Estimates, from a fitted model

Columns: ML-estimated energy gap [eV]; ML-estimated highest Raman-active frequency [meV]
Mn3Ta1.96Nb0.04O8 3.11 101
rhombohedral RbYbS1.95Te0.05 (R-3m) 2.67 34.7
Cu4S7CrPt2 0.69 50.5
EuTeS3 1.17 45.3
CsTi5BiS0.36O11.64 2.55 114
Pr4Ge3S6O6 3.50 85.3
H2ClNO3 3.93 381
SiH6C2Cl3OF 6.63 366
monoclinic Sc1.92Al0.08Se3 (C2/m) 1.44 38.6
Tl3CoSrCl7 3.21 33.8
HfS5 1.53 64.0
orthorhombic ZnTiCs2O4 (Pnma) 4.72 100
Li3Se3S4I4 1.89 58.8
YNaSe2 3.23 25.0
MgSn2P2O10 4.95 142
Rb2SnCl5.4Br0.6 3.89 39.3
Mo16Eu9NaO35 0.79 83.8
K2V2ZnO7 3.04 117
K3La2P3O12 7.43 129
BeGa2S4 3.83 63.7
Na0.828K0.072FeN 0.88 85.1
Nb2CuPS10 1.49 78.3
As2Al 1.08 45.3
AgGa0.8In0.2SeS 2.05 43.8